Estimated by a model fitted to DFT

P-3m1 Ag2F(10-10) on P42/mnm SnO2(101) by ML-r2SCAN+rVV10 (remark: this method failed a lab check: work of separation) -> work of separation 1.64 J/m²